Surrogate-model predictions

compound  symmetry  system  method  result
wurtzite ZnO  -  sodium-strontium pair (Na_Zn–Sr_Zn)  ML-estimated HSE06 hybrid DFT  binding energy (positive = bound) for (Na_Zn–Sr_Zn)⁰ formed from Na_Zn⁻ + Sr_Zn⁰ + h⁺ 0.16 eV
wurtzite GaN  P63mc  Be on Ga's site next to interstitial H  ML-HSE06 hybrid DFT  binding energy (positive = bound) for neutral pair from neutral constituents 4.43 eV